Learned estimates of DFT results for possibly hypothetical materials.

ML-r2SCAN gives amorphous 84.4ZrO2–12.1Bi2O3–3.5P2O5 (mol%) (remark: a learned potential made the glass) a static dielectric constant of 23.3. ML-r2SCAN+rVV10 gives 2L-Zr2SeS2 (remark: this method failed a lab check) a work of separation of 0.336 J/m². ML-r2SCAN gives CaIrCu (Pm, #6) a mean linear thermal expansion at 300 K of 11.1 ppm/K. ML-HSE06 gives Pb2Pr2O7 pyrochlore (remark: 4f levels left out) a predicted band gap of 2.28 eV. ML-r2SCAN predicts that In and Zr on each other's sites in Zr5In3 (P63/mcm) (charge: 0) has an energy to exchange two nearby atoms of 1.65 eV. ML-r2SCAN+rVV10 with HSE06 band edges predicts that the V_N defect in Al2SbN (I-42d, #122) (remark: further charges may be stable) has a transition level above valence band (+1/0) of 0.95 eV. ML-HSE06 predicts that CoSiTe3 (R-3, #148) has a predicted band gap of 0.89 eV. an ML model of a dielectric-dependent hybrid + spin-orbit coupling gives a Ca0.5Pb0.5Zr0.25Ti0.75O3/La0.5Y0.5Al0.5Sc0.5O3 heterostructure (substrate: La0.5Bi0.5GaO3(001)) (remark: this method failed a lab check) a hole barrier from the first layer into the second of 1.42 eV. ML-r2SCAN+rVV10 with HSE06 band edges gives MgCl2(0001)/CuBr(110) a valence offset (film less substrate) of -3.11 eV. ML-r2SCAN predicts that amorphous Si56Ti36Al8 oxide (remark: a learned potential made the glass) has a formation energy of -2.96 eV/atom. ML-RPBE gives the Nb7Co6Au6Hg2Sn7 (001) surface (Amm2, #38) an adsorption energy of O by RPBE of 2.41 eV. ML-r2SCAN predicts that the VRu3 (111) surface (Pm-3m, #221) has a work function of 4.79 eV.